Surrogate-model predictions for possibly hypothetical materials (not calculations):

With ML-r2SCAN, we obtain for neutral V(Sc) in ScZn13 [Fm-3c] (in the scandium-rich limit) a formation energy of 2.5 eV. With ML-r2SCAN, we obtain for neutral V(Mg) in Mg9Ti6Au7 [Cmcm] (in the magnesium-rich limit) a formation energy of 1.3 eV. With ML-r2SCAN, we obtain for neutral V(Ca) in CaPt2Ga2 [C2/m] (in the calcium-rich limit) a formation energy of 3.4 eV. Calculations on neutral V(Bi) in YScBi6Te12 [R3m] (in the bismuth-rich limit) with ML-r2SCAN yield a formation energy of 2.0 eV. With ML-r2SCAN+rVV10, we obtain for neutral V(Ga) in Ga2TeS2 [I41md] (in the gallium-rich limit) a formation energy of 3.5 eV. Calculations on neutral V(N) in Sc2ThN3 [P-3m1] (in the nitrogen-rich limit) with ML-r2SCAN yield a formation energy of 4.1 eV. Calculations on neutral V(Ag) in ScAg6Al6 [Immm] (in the silver-rich limit) with ML-r2SCAN yield a formation energy of 0.8 eV. Calculations on neutral V(Sr) in strontium orthophosphate [R-3m] (in the strontium-rich limit) with ML-r2SCAN yield a formation energy of 10.3 eV. With ML-r2SCAN, we obtain for neutral V(O) in Cu11Ta6O26 [P-1] (in the oxygen-rich limit) a formation energy of 2.7 eV. With ML-r2SCAN, we obtain for a neutral O vacancy in Sr16HfGe15O48 [Fm-3m] (O-rich) a formation energy of 4.0 eV. With ML-r2SCAN+rVV10, we obtain for a neutral Po vacancy in AgAlSnPo4 [I-4] (Po-rich) a formation energy of 1.4 eV. With ML-r2SCAN+rVV10, we obtain for neutral V(Ag) in AgHg2InTe4 [I-42m] (in the silver-rich limit) a formation energy of 0.5 eV.